Surrogate-model predictions for materials that may not exist (not simulated directly).

Crystal  Space group  Method  Remark  Result
tetragonal TaO2(100)/tetragonal BaTiO3(110) interface, lattice match 2  -  ML-r2SCAN+rVV10  -  smallest cross-interface atomic separation 1.9 angstrom
Fm-3m Au(100) on P63/mmc BaAgSb(0001)  -  ML-r2SCAN+rVV10 with HSE06 band edges  this method failed a lab check  hole barrier height -0.4 eV
interface of MgxZn1−xO (x = 0.375) with InAs, (0001) orientation, at the in-plane lattice constant of AlN  -  ML-HSE06 + SOC  -  predicted bandgap of InAs 0.37 eV
Rb3AgTe2  R-3c  ML-r2SCAN + SOC  -  energy separation of the spin-split conduction bands 0 meV